A fitted model's guesses for real and hypothetical materials (not first-principles results).

We ran ML-HSE06 with spin–orbit coupling on the GaAs1−xSbx (x = 0.375)/InAs heterojunction on a (001) InP substrate (remark: this method failed a lab check) and found that its hole barrier from the first layer into the second is 0.21 eV. When the Ge/In0.0625Al0.1875Ga0.75As heterojunction on a (001) Si0.75Ge0.25 substrate is calculated with ML-HSE06 with spin–orbit coupling (remark: this method failed a lab check), the hole barrier from the first layer into the second is 0.67 eV. We ran ML-HSE06 with spin–orbit coupling on the In0.125Ga0.875As0.1875Sb0.8125/Al0.4375Ga0.5625As0.5625P0.4375 heterojunction on a (001) Ge substrate (remark: this method failed a lab check) and found that its hole barrier from the first layer into the second is 1.37 eV. When the InAs1−xSbx (x = 0.0625)/HgxCd1−xSe (x = 0.5) heterojunction on a (001) GaSb substrate is calculated with ML-HSE06 with spin–orbit coupling (remark: this method failed a lab check), the hole barrier from the first layer into the second is 0.46 eV.